Neural-network predictions for materials that may not exist (not calculations):

Na2CaGe2Se6 in I4/mcm, for T = 300 K | ML-r²SCAN+rVV10 | monoisotopic lattice thermal conductivity 0.8 W/(m·K)
Cs5KCaSbF12 in R-3 | ML-r2SCAN | κ_L (avg., isotopically pure, 300 K, r2SCAN-BTE) 0.6 W/(m·K)
BiSbSe2S in P1 | ML-r²SCAN+rVV10 | κ_L (avg., isotopically pure, 300 K, r2SCAN-BTE) 1.1 W/(m·K)
P2OS2 in P1, for T = 300 K | ML-r²SCAN+rVV10 | monoisotopic lattice thermal conductivity 2.8 W/(m·K)
Gd12Nb3VO28 in C2/m, for T = 300 K | ML-r2SCAN | monoisotopic lattice thermal conductivity 2.5 W/(m·K)
Er7C2NI12 in P-1, temperature: 300 | ML-r²SCAN+rVV10 | κ_L (avg., isotopically pure, 300 K, r2SCAN-BTE) 0.5 W/(m·K)
Cd4Bi4As3PO20 in P-1, at 300 K | ML-r2SCAN | monoisotopic lattice thermal conductivity 1.0 W/(m·K)
La(SH)S in P21/m | ML-r2SCAN | κ_L (avg., isotopically pure, 300 K, r2SCAN-BTE) 2.5 W/(m·K)
NaLi2In3Se3S3 in I212121, temperature: 300 | ML-r2SCAN | κ_L (avg., isotopically pure, 300 K, r2SCAN-BTE) 3.0 W/(m·K)
Ca3SnGe2N6 in P42/nbc | ML-r2SCAN | κ_L (avg., isotopically pure, 300 K, r2SCAN-BTE) 3.1 W/(m·K)
CuGa2AsTe2 in I-4m2 | ML-r2SCAN | κ_L (avg., isotopically pure, 300 K, r2SCAN-BTE) 13 W/(m·K)
HfPoSe4 in P2/m, at 300 K | ML-r²SCAN+rVV10 | monoisotopic lattice thermal conductivity 4 W/(m·K)
Sr3TiGe6Pb3O20 in P4/mmm, for T = 300 K | ML-r2SCAN | monoisotopic lattice thermal conductivity 2.2 W/(m·K)
GeSb2Se4 in R3m, for T = 300 K | ML-r²SCAN+rVV10 | monoisotopic lattice thermal conductivity 1.4 W/(m·K)
KYZn8Cd3Te3S10 in P-1 | ML-r²SCAN+rVV10 | κ_L (avg., isotopically pure, 300 K, r2SCAN-BTE) 1.7 W/(m·K)
Sc2HgS4 in Pnma, at 300 K | ML-r2SCAN | monoisotopic lattice thermal conductivity 1.7 W/(m·K)